1. triclinic ZrCr<sub>2</sub>Pb<sub>3</sub>S<sub>12</sub> (P-1, #2): ML-r²SCAN+rVV10 bulk modulus 36.5 GPa
2. K2UTaO6 (C2221): ML-r²SCAN+U bulk modulus 131 GPa
3. orthorhombic Ba<sub>3</sub>PdP<sub>2</sub> (Pmc2<sub>1</sub>, #26): ML-r2SCAN bulk modulus 40.9 GPa
4. tetragonal Sc<sub>2</sub>Ir<sub>5</sub>SiB<sub>2</sub> (P4/mbm, #127): ML-r2SCAN bulk modulus 261 GPa
5. UNiGe3 (Cmmm): ML-r2SCAN bulk modulus 109 GPa
6. orthorhombic MnSc<sub>2</sub>TeO<sub>8</sub> (Cmmm, #65): ML-r²SCAN+U bulk modulus 192 GPa
7. rhombohedral TbMnOs (R-3m, #166): ML-r2SCAN bulk modulus 126 GPa
8. trigonal KLi<sub>5</sub>Nb<sub>6</sub>O<sub>12</sub> (P-3m1, #164): ML-r2SCAN bulk modulus 164 GPa
9. monoclinic NaMgIrH<sub>4</sub> (P2<sub>1</sub>/m, #11): ML-r²SCAN+rVV10 bulk modulus 39.5 GPa
10. triclinic KTl<sub>7</sub>U<sub>2</sub>O<sub>10</sub> (P1, #1): ML-r2SCAN bulk modulus 30.0 GPa
11. Sc2TiAl4Sn2O15 (P21): ML-r2SCAN bulk modulus 203 GPa
12. hexagonal PaOs<sub>2</sub> (P6<sub>3</sub>/mmc, #194): ML-r2SCAN bulk modulus 260 GPa
13. tetragonal Cr<sub>2</sub>Ga<sub>3</sub>Cu<sub>3</sub>AuS<sub>9</sub> (P-4, #81): ML-r2SCAN bulk modulus 81 GPa
14. MnCo2Zn (P4/mmm): ML-r2SCAN bulk modulus 158 GPa
15. Sn3Bi7PdAu9 (P63/mmc): ML-r²SCAN+rVV10 bulk modulus 89 GPa
16. tetragonal Ni<sub>47</sub>AuGe<sub>16</sub> (I4/mmm, #139): ML-r2SCAN bulk modulus 214 GPa
17. orthorhombic Pr<sub>3</sub>SbO<sub>7</sub> (Cmcm, #63): ML-r2SCAN bulk modulus 147 GPa
18. triclinic C<sub>8</sub>H<sub>6</sub>F<sub>3</sub>NO (P-1, #2): ML-r2SCAN bulk modulus 12.1 GPa
19. triclinic Sr<sub>4</sub>CaCu<sub>2</sub>SiO<sub>9</sub> (P1, #1): ML-r2SCAN bulk modulus 103 GPa
20. cubic Ba<sub>2</sub>HoBiO<sub>6</sub> (Fm-3m, #225): ML-r²SCAN+U bulk modulus 133 GPa
21. MnV2CoAs2O12 (P-31c): ML-r²SCAN+U bulk modulus 153 GPa
22. Na5V2O6(O2)3 (P1): ML-r2SCAN bulk modulus 38.3 GPa
23. monoclinic TlIn<sub>2</sub>Sn<sub>5</sub>Se<sub>7</sub> (C2/m, #12): ML-r²SCAN+rVV10 bulk modulus 41.1 GPa
24. Tl2ReO6 (P42/mnm): ML-r2SCAN bulk modulus 140 GPa